Q: What does ML-r2SCAN+rVV10 give for the Sb(0001)/PbWO4(101) interface (remark: this method failed a lab check)?
A: The interfacial work of separation is 0.3 J m-2.

Q: What does ML-r2SCAN+rVV10 give for the Y(0001)/LiF(110) interface (remark: this method failed a lab check)?
A: The interfacial work of separation is 0.8 J m-2.

Task: estimate the ML-r2SCAN+rVV10 result for the W(110)/TiSi(001) interface (remark: this method failed a lab check).
Answer: interfacial work of separation 4.3 J m-2

Task: estimate the ML-r2SCAN+rVV10 result for the Ag(111)/SnO2(110) interface (remark: this method failed a lab check).
Answer: interfacial work of separation 1.3 J m-2

Task: estimate the ML-r2SCAN+rVV10 result for the Ni(001)/B-terminated TiB2(0001) interface (remark: this method failed a lab check).
Answer: interfacial work of separation 5.5 J m-2

Task: estimate the ML-r2SCAN+rVV10 result for the CuZn(110)/quartz-type SiO2(0001) interface (remark: this method failed a lab check).
Answer: interfacial work of separation 0.3 J m-2

Task: estimate the ML-r2SCAN+rVV10 result for the Zn(0001)/β-gallia-type Ga2O3(100) interface (remark: this method failed a lab check).
Answer: interfacial work of separation 0.5 J m-2

Q: What does ML-r2SCAN+rVV10 give for Ir(111) on LiYF4(101) (scheelite structure) (remark: this method failed a lab check)?
A: The interfacial work of separation is 0.5 J m-2.

Q: What does ML-r2SCAN+rVV10 give for the Ru(0001)/diamond-type C(110) interface (remark: this method failed a lab check)?
A: The interfacial work of separation is 5.2 J m-2.

Q: What does ML-r2SCAN+rVV10 give for the Sr(111)/corundum-type Al2O3(01−12) interface (remark: this method failed a lab check)?
A: The interfacial work of separation is 1.2 J m-2.

Q: What does ML-r2SCAN+rVV10 give for Cu(001) on IrSi(011) (MnP structure) (remark: this method failed a lab check)?
A: The interfacial work of separation is 3.1 J m-2.

Task: estimate the ML-r2SCAN+rVV10 result for K(110) on SrF2(111) (fluorite structure) (remark: this method failed a lab check).
Answer: interfacial work of separation 0.2 J m-2

Q: What does ML-r2SCAN+rVV10 give for the Os(0001)/Mo5Si3(101) interface (remark: this method failed a lab check)?
A: The interfacial work of separation is 5.0 J m-2.

Task: estimate the ML-r2SCAN+rVV10 result for the Ir(111)/corundum-type In2O3(11−20) interface (remark: this method failed a lab check).
Answer: interfacial work of separation 1.8 J m-2

Task: estimate the ML-r2SCAN+rVV10 result for Pd(111) on MgGa2O4(001) (spinel structure) (remark: this method failed a lab check).
Answer: interfacial work of separation 1.1 J m-2

Q: What does ML-r2SCAN+rVV10 give for the Ga(010)/Al-terminated Ti2AlN(0001) interface (remark: this method failed a lab check)?
A: The interfacial work of separation is 2.1 J m-2.

Q: What does ML-r2SCAN+rVV10 give for the RuAl(110)/CaTiO3(100) interface (remark: this method failed a lab check)?
A: The interfacial work of separation is 1.4 J m-2.

Task: estimate the ML-r2SCAN+rVV10 result for the TiAl(101)/corundum-type In2O3(0001) interface (remark: this method failed a lab check).
Answer: interfacial work of separation 2.4 J m-2

Task: estimate the ML-r2SCAN+rVV10 result for the Nb(110)/MgWO4(−111) interface (remark: this method failed a lab check).
Answer: interfacial work of separation 2.1 J m-2

Q: What does ML-r2SCAN+rVV10 give for the Rh(111)/VC(001) interface (remark: this method failed a lab check)?
A: The interfacial work of separation is 3.6 J m-2.

Task: estimate the ML-r2SCAN+rVV10 result for Zn(0001) on Ga2O3(01−12) (corundum structure) (remark: this method failed a lab check).
Answer: interfacial work of separation 0.9 J m-2

Q: What does ML-r2SCAN+rVV10 give for the Au(001)/ThO2(111) interface (remark: this method failed a lab check)?
A: The interfacial work of separation is 0.8 J m-2.

Task: estimate the ML-r2SCAN+rVV10 result for the CuZn(110)/MgF2(110) interface (remark: this method failed a lab check).
Answer: interfacial work of separation 0.5 J m-2

Q: What does ML-r2SCAN+rVV10 give for the TiAl(101)/Sc-terminated ScB2(0001) interface (remark: this method failed a lab check)?
A: The interfacial work of separation is 3.1 J m-2.

Q: What does ML-r2SCAN+rVV10 give for the K(110)/BaWO4(001) interface (remark: this method failed a lab check)?
A: The interfacial work of separation is 0.3 J m-2.

Q: What does ML-r2SCAN+rVV10 give for Y(0001) on LaScO3(100) (orthorhombic perovskite structure) (remark: this method failed a lab check)?
A: The interfacial work of separation is 1.9 J m-2.

Q: What does ML-r2SCAN+rVV10 give for the Zn(0001)/MoO3(100) interface (remark: this method failed a lab check)?
A: The interfacial work of separation is 0.6 J m-2.

Task: estimate the ML-r2SCAN+rVV10 result for Ru(0001) on CoSi2(110) (fluorite structure) (remark: this method failed a lab check).
Answer: interfacial work of separation 4.8 J m-2

Q: What does ML-r2SCAN+rVV10 give for the AgMg(110)/TiB(210) interface (remark: this method failed a lab check)?
A: The interfacial work of separation is 2.5 J m-2.

Task: estimate the ML-r2SCAN+rVV10 result for the K(110)/SrHfO3(001) interface (remark: this method failed a lab check).
Answer: interfacial work of separation 0.5 J m-2

Task: estimate the ML-r2SCAN+rVV10 result for Ti(0001) on TiO2-ended SrTiO3(001) (cubic perovskite structure) (remark: this method failed a lab check).
Answer: interfacial work of separation 3.2 J m-2

Task: estimate the ML-r2SCAN+rVV10 result for AgMg(110) on Ta2Si(101) (CuAl2 structure) (remark: this method failed a lab check).
Answer: interfacial work of separation 2.6 J m-2